ML-r²SCAN with HSE06 band edges predicts that NiSi on α-Ga2O3(0001) (remark: this method failed a lab check) has an electron barrier of 0.44 eV.
ML-r²SCAN with HSE06 band edges predicts that a Gd$_{3}$Si$_{5}$ contact to 6H-SiC (0001) (remark: this method failed a lab check; 4f levels left out) has an electron barrier of 0.77 eV.
ML-r²SCAN with HSE06 band edges gives Y2Au on In2AsP(001) (remark: this method failed a lab check) an electron barrier of -0.36 eV.
ML-r²SCAN with HSE06 band edges predicts that a NbAu$_{2}$ contact to 6H-SiC (000$\bar{1}$) (remark: this method failed a lab check) has an electron barrier of 1.33 eV.
ML-r²SCAN with HSE06 band edges gives an Y$_{2}$In contact to In$_{2}$AsP (001) (remark: this method failed a lab check) an electron barrier of -0.34 eV.
ML-r²SCAN with HSE06 band edges gives Zr3Cu4Si2 on 3C-SiC(001) (remark: this method failed a lab check) an electron barrier of 0.29 eV.
ML-r²SCAN with HSE06 band edges gives a Sc$_{5}$Si$_{3}$ contact to silicon (001), with Au segregated at the interface (remark: this method failed a lab check) an electron barrier of 0.22 eV.
ML-r²SCAN with HSE06 band edges predicts that a tungsten disilicide contact to zinc oxide (0001) (remark: this method failed a lab check) has an electron barrier of -0.57 eV.
ML-r²SCAN with HSE06 band edges gives Ti2AlN on GaN(000-1) (remark: this method failed a lab check) an electron barrier of -0.06 eV.
ML-r²SCAN with HSE06 band edges gives a Hf$_{3}$Si$_{2}$ contact to gallium nitride (0001) (remark: this method failed a lab check) an electron barrier of 0.37 eV.
ML-r²SCAN with HSE06 band edges predicts that an YPt$_{2}$ contact to gallium nitride (000$\bar{1}$) (remark: this method failed a lab check) has an electron barrier of 0.34 eV.
ML-r²SCAN with HSE06 band edges predicts that a NbPd$_{3}$ contact to 4H-SiC (0001) (remark: this method failed a lab check) has an electron barrier of 1.64 eV.
ML-r²SCAN with HSE06 band edges predicts that a copper dialuminide contact to silicon (111), with P segregated at the interface (remark: this method failed a lab check) has an electron barrier of 0.44 eV.
ML-r²SCAN with HSE06 band edges gives a Be$_{2}$Fe contact to germanium (110) (remark: this method failed a lab check) an electron barrier of 0.43 eV.
ML-r²SCAN with HSE06 band edges gives a Ni$_{2}$In$_{3}$ contact to germanium (110) (remark: this method failed a lab check) an electron barrier of 0.61 eV.
ML-r²SCAN with HSE06 band edges gives a LaZn$_{5}$ contact to SiGe (110) (remark: this method failed a lab check) an electron barrier of 0.64 eV.